Machine-learning estimates, not calculations

Within ML-r2SCAN+rVV10, a germanium selenide (001)/CaMg$_2$As$_2$(0001) stack is found to have a work of separation of 0.4 J/m².
Within ML-r2SCAN+rVV10, a strontium orthovanadate (01-12)/zinc monoarsenide (001) stack is found to have a work of separation of 0.8 J/m².
Within ML-r2SCAN+rVV10, a thallium antimony telluride (10-14)/calcium fluoride (110) stack is found to have a work of separation of 0.3 J/m².
Within ML-r2SCAN+rVV10, a titanium aluminide (110)/zinc gallate (110) stack (remark: this method failed a lab check: work of separation) is found to have a work of separation of 1.9 J/m².
Within ML-r2SCAN+rVV10, a ruthenium monosilicide (100)/Ga$_2$AsP(112) [zincblende (110)] stack is found to have a work of separation of 1.8 J/m².
Within ML-r2SCAN+rVV10, a Sc$_3$InN(110)/InGaSb$_2$(100) [zincblende (110)] stack (remark: this method failed a lab check: work of separation) is found to have a work of separation of 2.1 J/m².
a nickel subsulfide (10-11)/CuAu$_3$(100) stack was studied in ML-r2SCAN+rVV10, where its work of separation equals 2.1 J/m².
Within ML-r2SCAN+rVV10, a vanadium monoboride (010)/CoGa(110) stack is found to have a work of separation of 4.3 J/m².
Within ML-r2SCAN+rVV10, strontium fluoride (110) (fluorite structure) covered by hafnium(0001) (remark: this method failed a lab check: a work of adhesion's change between two substrates) is found to have a work of separation of 0.9 J/m².
a titanium aluminide (101)/strontium(0001) stack was studied in ML-r2SCAN+rVV10, where its work of separation equals 1.7 J/m².
a Pd$_4$Se(100)/yttrium nitride (100) stack was studied in ML-r2SCAN+rVV10 (remark: this method failed a lab check: work of separation), where its work of separation equals 2.3 J/m².
a ZrPtGe(001)/barium zinc oxysulfide (001) stack was studied in ML-r2SCAN+rVV10 (remark: this method failed a lab check: work of separation), where its work of separation equals 1.2 J/m².
Within ML-r2SCAN+rVV10, a TmIn$_3$(100)/barium chloride (100) stack (remark: this method failed a lab check: work of separation) is found to have a work of separation of 0.8 J/m².
a Nb$_6$C$_5$(11-1)/iridium(100) stack was studied in ML-r2SCAN+rVV10, where its work of separation equals 4.5 J/m².
Within ML-r2SCAN+rVV10, Pd(001) on Nb2O5(111) (B-type pentoxide structure) (remark: this method failed a lab check: a work of adhesion's change between two substrates) is found to have a work of separation of 1.1 J/m².
Within ML-r2SCAN+rVV10, a SrZn$_2$P$_2$(0001)/beryllium selenide (110) stack is found to have a work of separation of 0.5 J/m².